Learned estimates of DFT results (not calculations).

ML-DFT (r2SCAN) run on Nb12Cd6Ag2Mo3W15 (space group P4/mmm) finished: plasma frequency = 3.5 eV
ML-DFT (r2SCAN) run on Pd13Tl9 (space group P-3m1, trigonal) finished: plasma frequency = 3.5 eV
ML-DFT (r2SCAN) run on Y3PtAl3Ge2 (space group P-62m) finished: plasma energy in r2SCAN = 3.1 eV
ML-DFT (r2SCAN) run on Mg5Ba4 (space group I4/mmm, tetragonal) finished: plasma frequency = 2.5 eV
ML-r2SCAN+rVV10 run on Ba3PdO (space group C2/c, monoclinic) finished: plasma frequency = 1.5 eV
ML-DFT (r2SCAN) run on CrMnPd14 (space group P4/mmm, tetragonal) finished: plasma frequency = 4.8 eV
ML-DFT (r2SCAN) run on VCuSi2 (space group I4/mmm) finished: plasma frequency = 2.2 eV
ML-DFT (r2SCAN) run on Li2CoCa (space group F-43m, cubic) finished: plasma frequency = 3.3 eV
ML-r2SCAN+rVV10 run on BaMnZnSi (space group P4/nmm) finished: plasma frequency = 2.4 eV
ML-DFT (r2SCAN) run on SrCa3Co (space group I-43m, cubic) finished: plasma frequency = 2.1 eV
ML-DFT (r2SCAN) run on MgSrAg (space group I4/mmm) finished: plasma frequency = 4.6 eV
ML-r2SCAN, from the Fermi surface run on Fe3Ni13 (space group P-6m2, hexagonal) finished: mean plasma frequency = 5.8 eV